Output of a DFT surrogate for known or invented materials:

ML-r2SCAN+rVV10 gives NiNb₂Se₆ in C2/m a formation energy per atom including spin-orbit coupling of -0.8 eV/atom.